Machine-learning estimates, not calculations

compound, symmetry, case, method, result
4H-SiC, P63mc, interstitial Be next to interstitial O, ML-estimated HSE06 hybrid DFT, complex binding energy for EF = Ev + Eg/2 (energy released on pairing) 1.47 eV
alpha-Al2O3, -, complex formed by gallium incorporated on the aluminum sublattice and an interstitial vanadium atom, ML-predicted HSE06 hybrid DFT, complex binding energy for neutral pair from neutral constituents (energy released on pairing) 0.76 eV
monoclinic HfO2, -, complex formed by phosphorus incorporated on the hafnium sublattice and an oxygen vacancy defect, ML-HSE06 hybrid DFT, complex binding energy for P_Hf (q = -1) + Vac_O (q = 0) -> (P_Hf–Vac_O) (q = -1) (energy released on pairing) 1.23 eV
α-quartz GeO2, -, complex formed by tin incorporated on the germanium sublattice and yttrium incorporated on the germanium sublattice, ML-HSE06 hybrid DFT, complex binding energy for neutral pair from neutral constituents (energy released on pairing) 0.2 eV
zinc-blende InP, -, complex formed by barium incorporated on the indium sublattice and oxygen incorporated on the phosphorus sublattice, ML-predicted HSE06 hybrid DFT, complex binding energy for neutral pair from neutral constituents (energy released on pairing) 2.35 eV
β-Ga2O3, C2/m, Ti on Ga's site next to interstitial Ga, ML-estimated HSE06 hybrid DFT, complex binding energy for neutral pair from neutral constituents (energy released on pairing) 0.29 eV
ordered Hf0.5Zr0.5O2, #7, "complex formed by magnesium incorporated on the hafnium sublattice and an interstitial hydrogen atom, ordered arrangement of the alloy atoms", ML-HSE06 hybrid DFT, complex binding energy for EF = Ev + Eg/2 (energy released on pairing) 0.85 eV
Si2N2O, Cmc21, S on O's site next to interstitial Co, surrogate HSE06 hybrid DFT, complex binding energy for S_O (q = 0) + Co_i (q = +2) -> (S_O–Co_i) (q = +2) (energy released on pairing) 0.36 eV